Compound  Symmetry  System  Method  E_f [eV]
SnBi2Po4  R-3m  neutral Po vacancy, Po-rich  ML-r²SCAN+rVV10  1.61
InPdBa  P6_3/mmc, hexagonal  neutral Ba vacancy, Ba-rich limit  ML-r²SCAN  2.67
V3Al2Nb9Te2  Fmmm, orthorhombic  neutral Al vacancy, Al-rich limit  ML-r²SCAN+rVV10  3.21
CaCsS3  P-1, triclinic  neutral S vacancy, S-rich limit  ML-r²SCAN+rVV10  0.50
ThCe2Ca3P6  C2/m, monoclinic  neutral Ce vacancy, Ce-rich limit  ML-r²SCAN  7.07
Zr14LuSb3N12  P3, trigonal  neutral Sb vacancy, Sb-rich limit  ML-r²SCAN  0.66
NbMgSc2  Cmmm, orthorhombic  neutral Mg vacancy, Mg-rich limit  ML-r²SCAN  1.60
Sc3ON2  Immm  neutral O vacancy, O-rich  ML-r²SCAN  6.47
Re3Tl2S6  C2/c, monoclinic  neutral Tl vacancy, Tl-rich limit  ML-r²SCAN  1.27
Au2Ca4O  Cmmm, orthorhombic  neutral O vacancy, O-rich limit  ML-r²SCAN  6.37
Mo6LiNa3Se8  P-1, triclinic  neutral Se vacancy, Se-rich limit  ML-r²SCAN  3.32
Np2PbBa3O9  C2/c, monoclinic  neutral O vacancy, O-rich limit  ML-r²SCAN  4.33